Surrogate-model predictions for materials that may not exist (not calculations):

ML-r2SCAN meta-GGA gives the point defect Vac_P[0] in hexagonal PtUP [#194] (in the phosphorus-rich limit) a formation energy of 3.35 eV.
ML-r2SCAN meta-GGA predicts that a neutral Ga vacancy in MnGa4 [Im-3m] (Ga-rich) has a formation energy of 1.97 eV.
ML-r2SCAN meta-GGA predicts that the point defect Vac_N[0] in monoclinic Ti₂ZrN₃ [#12] (in the nitrogen-rich limit) has a formation energy of 3.18 eV.
ML-r2SCAN+rVV10 gives the point defect Vac_Th[0] in monoclinic Th₃LaS₄ [#12] (in the thorium-rich limit) a formation energy of 1.39 eV.
ML-r2SCAN+rVV10 predicts that the point defect Vac_Mo[0] in hexagonal Ge₇MoSe₁₆ [#187] (in the molybdenum-rich limit) has a formation energy of 4.07 eV.
ML-r2SCANh predicts that the point defect Vac_O[0] in tetragonal MoBaO₄ [#88] (in the oxygen-rich limit) has a formation energy of 5.36 eV.
ML-r2SCAN+rVV10 gives a neutral Ge vacancy in Cu2GaGePS3 [Cm] (Ge-rich) a formation energy of 2.49 eV.
ML-r2SCAN meta-GGA gives the point defect Vac_Mo[0] in hexagonal Mo₃Ir [#194] (in the molybdenum-rich limit) a formation energy of 2.65 eV.
ML-r2SCAN+rVV10 gives a neutral Te vacancy in Cd3ZnTe4 [R3m] (Te-rich) a formation energy of 2.42 eV.
ML-r2SCAN meta-GGA predicts that a neutral Zr vacancy in SbZr3 [Imma] (Zr-rich) has a formation energy of 1.77 eV.
ML-r2SCAN meta-GGA predicts that a neutral Zn vacancy in RhPdZnRu [P4mm] (Zn-rich) has a formation energy of 2.06 eV.
ML-HSE06 hybrid DFT predicts that the point defect Vac_O[0] in orthorhombic NbCrLaO₆ [#33] (in the oxygen-rich limit) has a formation energy of 2.50 eV.